Values estimated by a neural network for known or invented materials:

Crystal; Space group; Theory; Resistivity ρ at 300 K [μΩ·cm]
B8N3Zr16; Immm; ML-r²SCAN; 101
U2SnGe2; P-62m; ML-PBEsol + SOC; 126
B4C3La3Ni4; I4/mmm; ML-r²SCAN; 30.9
Ni3SiBi; Pm-3m; ML-r²SCAN; 22.2
CrN8Ti15; Imm2; ML-r²SCAN; 72
BWZr; Pnma; ML-r²SCAN; 25.9
AlMg2; P-62m; ML-PBEsol + SOC; 11.2
TbTi2AlC; Pm-3m; ML-r²SCAN; 40.5